According to ML-r2SCAN+rVV10, an orthorhombic RuGa2(111)/cubic ZnGa2O4(110) junction has a closest atomic contact across the interface of 1.9 angstrom.
At the ML-r2SCAN+rVV10 level, a TaN(11-20) [P-62m]/trigonal Ta2N(10-10) junction shows a closest atomic contact across the interface of 2.1 angstrom.